- Cu$_{8}$Se$_{5}$S [#216]: ML-DFT-r2SCAN ΔH$_{f}$ -0.17 eV/atom
- Sr$_{2}$FePdZn$_{8}$ [#166]: ML-DFT-r2SCAN ΔH$_{f}$ -0.21 eV/atom
- NpSc$_{8}$CrSe$_{14}$S$_{2}$ [#2]: ML-r²SCAN+rVV10 ΔH$_{f}$ -1.80 eV/atom
- La$_{4}$Au$_{2}$O [#227]: ML-r²SCAN+rVV10 ΔH$_{f}$ -1.36 eV/atom
- LiV$_{2}$F$_{7}$ [#15]: ML-r²SCAN+U ΔH$_{f}$ -3.18 eV/atom
- C$_{10}$H$_{9}$F$_{2}$N$_{3}$O [#2]: ML-r²SCAN+rVV10 ΔH$_{f}$ -0.26 eV/atom
- C$_{10}$H$_{10}$ClFN$_{2}$OS [#2]: ML-r²SCAN+rVV10 ΔH$_{f}$ -0.21 eV/atom
- KZnNpSe3 [Cmcm]: ML-r²SCAN+rVV10 ΔH$_{f}$ -1.47 eV/atom
- Ca$_{3}$RhBi$_{3}$ [#11]: ML-r²SCAN+rVV10 ΔH$_{f}$ -0.74 eV/atom
- TlSrB$_{3}$O$_{6}$ [#20]: ML-DFT-r2SCAN ΔH$_{f}$ -2.54 eV/atom
- LaAu$_{3}$B [#99]: ML-DFT-r2SCAN ΔH$_{f}$ -0.47 eV/atom
- Sc2Te3Mo3Cl9 [P-62m]: ML-DFT-r2SCAN ΔH$_{f}$ -1.49 eV/atom
- MgRuCuCa [#47]: ML-DFT-r2SCAN ΔH$_{f}$ 0.04 eV/atom
- HfMgTiMo [#38]: ML-DFT-r2SCAN ΔH$_{f}$ 0.03 eV/atom
- Ac6LuTe [P-3m1]: ML-r²SCAN+rVV10 ΔH$_{f}$ -0.37 eV/atom
- FeAuCu$_{2}$ [#160]: ML-DFT-r2SCAN ΔH$_{f}$ 0.08 eV/atom
- Si2Pt4Al3 [Immm]: ML-DFT-r2SCAN ΔH$_{f}$ -0.85 eV/atom
- CuNi2Zn3 [Cmmm]: ML-DFT-r2SCAN ΔH$_{f}$ -0.20 eV/atom
- Fe9Ni6Sn [P-3m1]: ML-vdW-DF-cx ΔH$_{f}$ 0.05 eV/atom
- Na$_{2}$Ba$_{4}$Tc$_{2}$O$_{11}$ [#38]: ML-r²SCANh ΔH$_{f}$ -2.36 eV/atom
- Ba$_{3}$CoC$_{4}$ [#12]: ML-DFT-r2SCAN ΔH$_{f}$ -0.07 eV/atom
- AcRh$_{2}$Sn$_{2}$ [#129]: ML-DFT-r2SCAN ΔH$_{f}$ -0.80 eV/atom
- Zn$_{8}$CoSb$_{7}$O$_{32}$ [#42]: ML-r²SCAN+U+rVV10 ΔH$_{f}$ -1.36 eV/atom
- Zr$_{15}$Ni [#187]: ML-DFT-r2SCAN ΔH$_{f}$ 0.00 eV/atom